ML-r2SCAN+rVV10 gives a-HfBaWOx (Hf:Ba:W = 38:32:30) (remark: a learned potential made the glass) a volumetric mass density of 6.74 g/cc. an ML model of a dielectric-dependent hybrid + SOC predicts that the β-AlGaO₃/β-Ga₂O₃ heterojunction grown on β-In₀.₂₅Ga₁.₇₅O₃(001) (remark: this method failed a lab check) has a VBM of the first layer relative to the second layer of -0.09 eV.